Estimates, from a fitted model

For each compound: ML-estimated band gap [eV]; ML-estimated bulk modulus [gigapascals]
GdMgCuTe3: 1.18 43
InAs0.9N0.1: 0.32 64
KCeGa4Se8: 2.22 33
cubic Cu0.7Ag0.3In5S8 [Fd-3m, No. 227]: 1.41 73
La2EuO4 [Pnma]: 2.30 100
MnBi2I2O11: 2.08 77
NaAs(PS3)2: 2.54 17
BaGa2B2S7: 3.52 38
KP0.96Sb0.04S4: 2.71 14
SeGe3P3: 1.53 39
Rb4In2Si8O21: 5.74 61
Cd0.79Hg0.21Se: 0.97 51
SnS1.8Se0.2: 1.94 32
hexagonal Mg0.6Cd0.4Se [P63mc, No. 186]: 2.98 51
KSb(SeO4)2: 4.02 26
Ba4TiIn2Bi2Se12: 1.42 40
Nd2K3FeSe4O18: 2.82 56
CsGd2Ag2.99K0.01Te5: 1.21 32
AgBiSe6S2: 1.32 26
Ti4PbO9: 2.87 150
Zn0.96Cd0.04Sb: 0.57 54
Li2GeSn3S8 [Fd-3m]: 1.81 42
Sn0.93Al0.07O2: 4.00 210
TiTlO2: 1.78 63